trigonal ZrBaTeO6 (space group P312) by ML-r2SCAN shifted to the HSE06 gap -> refractive index at 589 nm for light polarized along c 1.80
rhombohedral ErAgCs2Br6 (space group R-3) by ML-r2SCAN+rVV10 shifted to the HSE06 gap -> refractive index at 589 nm for light polarized along c 1.89
rhombohedral HgMoCl2O8 (space group R-3) by ML-r2SCAN+U shifted to the HSE06 gap -> refractive index at 589 nm for light polarized along c 2.04
rhombohedral NiTc2Cr7As6O36 (space group R3) by ML-r2SCAN+U shifted to the HSE06 gap -> refractive index at 589 nm for light polarized along c 2.28
orthorhombic LuSeNO6 (space group Pcca) by ML-r2SCAN+rVV10 shifted to the HSE06 gap -> refractive index at 589 nm for light polarized along c 1.81
hexagonal HfSr3Te3 (space group P63/m) by ML-r2SCAN shifted to the HSE06 gap -> refractive index at 589 nm for light polarized along c 2.51
Ca17Sn2B2N16 (space group Pbcn) by ML-r2SCAN shifted to the HSE06 gap -> refractive index at 589 nm for light polarized along c 2.37
tetragonal TaAmNaKO5 (space group P4/nmm) by ML-r2SCAN shifted to the HSE06 gap -> refractive index at 589 nm for light polarized along c 1.84
tetragonal GdHBr2 (space group P42/nbc) by ML-r2SCAN+rVV10 shifted to the HSE06 gap -> refractive index at 589 nm for light polarized along c 2.06
tetragonal Be2OS (space group I-42d) by ML-r2SCAN shifted to the HSE06 gap -> refractive index at 589 nm for light polarized along c 2.07
orthorhombic UPa2LiO8 (space group F222) by ML-r2SCAN shifted to the HSE06 gap -> refractive index at 589 nm for light polarized along c 2.22
SbPoI (space group P63mc) by ML-r2SCAN+rVV10 shifted to the HSE06 gap -> refractive index at 589 nm for light polarized along c 4.59
trigonal Ti4Mg2CaSr3Ba2O16 (space group P3m1) by ML-r2SCAN shifted to the HSE06 gap -> refractive index at 589 nm for light polarized along c 2.13
Ba3Zr2S7 (space group I4/mmm) by ML-r2SCAN shifted to the HSE06 gap -> refractive index at 589 nm for light polarized along c 3.08
Sr3Fe2O6 (space group I4/mmm) by ML-r2SCAN+U shifted to the HSE06 gap -> refractive index at 589 nm for light polarized along c 2.06
monoclinic ZrPbSi2O7 (space group C2) by ML-r2SCAN shifted to the HSE06 gap+SOC -> refractive index at 589 nm for light polarized along c 1.95